These calculated values have been blurred a little, so none is exact

formula, symmetry, system, functional, remark, result
zinc-blende GaP, F-43m, Si on the Ga site paired with the Ga vacancy, approximate HSE06, Si_Ga–v_Ga can rearrange into a lower defect; v_Ga can rearrange into a lower defect, neutral-state association energy 2.02 eV
wurtzite AlN, P63mc, S_N substitution next to Y substituting for Al, approximate HSE06, -, E_B (neutral) -0.69 eV
4H-carborundum, -, Si vacancy adjacent to vanadium incorporated on the Si sublattice, approximate hybrid DFT (HSE06), vanadium_Si–v_Si(0) can rearrange into a lower defect; vanadium_Si–v_Si can rearrange into a lower defect; v_Si can rearrange into a lower defect, binding energy (positive if they attract) (vanadium_Si(0) + v_Si(0) → vanadium_Si–v_Si(0)) 0.89 eV
β-Si3N4, -, Ge substituting for Si paired with a vacancy on the Si site, approximate HSE06, Ge_Si–v_Si can rearrange into a lower defect; v_Si can rearrange into a lower defect, binding energy (positive if they attract) (Ge_Si(0) + v_Si(-1) → Ge_Si–v_Si(-1)) -0.25 eV